# A fitted model's guesses for known or invented materials (not first-principles results)

Compound & Symmetry & Theory & Remark & Result \\
\hline
AlB2-type YSi$_{2}$(10$\bar{1}$0)/CaWO$_{4}$(001) & - & ML-r²SCAN+rVV10 & this method failed a lab check & work of separation 0.5 J/m² \\
amorphous Si84Al10Ta6 oxide & - & ML-r²SCAN & a learned potential made the glass & formation energy -2.9 eV/atom \\
RhIn/Cd$_{2}$SeTe(110) & - & ML-r²SCAN & - & interface energy 0.7 J/m² \\
tetragonal BaSc$_{5}$In$_{4}$ & P4/mmm & ML-r²SCAN & - & predicted band gap 0.0 eV \\